Surrogate-model predictions

| compound | symmetry | system | theory | result |
|---|---|---|---|---|
| polar orthorhombic HfO2 | - | La on the Hf site paired with S at an O site | ML-HSE06 | Fermi-level-dependent binding energy at the conduction band's bottom 0.22 eV |
| wurtzite AlN | P63mc | first-neighbour pair formed by the Y_Al substitutional defect and the Fe_Al substitutional defect | estimated HSE06 | binding energy (positive if they attract) (Fermi level at the conduction band's bottom) 0.17 eV |
| 3C-SiC | - | complex of a H atom at an interstitial site and an extra, interstitial Mn atom | estimated HSE06 | neutral binding energy 2.08 eV |